Machine-learning estimates, not calculations

formula & space group & system & functional & remark & result \\
\hline
monoclinic HfO$_{2}$ & - & defect pair of a Na-on-Hf substitution and a S-on-O substitution & estimated HSE06 & shallow levels aren't counted & transition level above valence band (-1/-3) 2.96 eV \\
rhombohedral LaAlO$_{3}$ & R$\bar{3}$c & defect pair of a Li-on-Al substitution and a Li-on-Al substitution & ML-HSE06 & shallow levels aren't counted & transition level above valence band (-3/-4) 1.54 eV \\
cubic diamond (C) & - & defect pair of a substitutional Mg impurity and the F interstitial & ML-estimated HSE06 & shallow levels aren't counted & transition level above valence band (-1/-2) 3.91 eV \\
rutile GeO2 & P42/mnm & Ga on Ge's site next to Mg on Ge's site & surrogate HSE06 & shallow levels aren't counted & transition level above valence band (+1/0) 0.13 eV \\
alpha-quartz SiO$_{2}$ & P3$_{2}$21 & defect pair of a Nb-on-Si substitution and a Zr-on-Si substitution & ML-predicted HSE06 & shallow levels aren't counted & transition level above valence band (+1/0) 4.46 eV \\
Ge & - & defect pair of a substitutional Sb impurity and the vanadium interstitial & estimated HSE06 & shallow levels aren't counted & transition level above valence band (+2/+1) 0.38 eV \\
cubic In$_{2}$O$_{3}$ & - & defect pair of a Ca-on-In substitution and a Ga-on-In substitution & ML-predicted HSE06 & shallow levels aren't counted & transition level above valence band (0/-1) 0.9 eV \\
InGaZnO$_{4}$ & P2/m & defect pair of a W-on-Ga substitution and the H interstitial, ordered mixed crystal & ML-predicted HSE06 & shallow levels aren't counted & transition level above valence band (+3/+2) 2.25 eV \\
HfZrO$_{4}$ & Pc & defect pair of a Cd-on-Zr substitution and a Re-on-Zr substitution, ordered mixed crystal & ML-HSE06 & shallow levels aren't counted & transition level above valence band (+1/0) 2.84 eV \\
sinoite (Si$_{2}$N$_{2}$O) & - & defect pair of a Fe-on-Si substitution and antisite N on the O sublattice & estimated HSE06 & shallow levels aren't counted & transition level above valence band (0/-1) 1.69 eV \\
GaN & - & defect pair of a Si-on-N substitution and a vacancy on the Ga sublattice & ML-estimated HSE06 & shallow levels aren't counted & transition level above valence band (+4/+3) 1.04 eV \\
Si & - & defect pair of a substitutional Bi impurity and the Fe interstitial & surrogate HSE06 & shallow levels aren't counted & transition level above valence band (+2/+1) 0.33 eV \\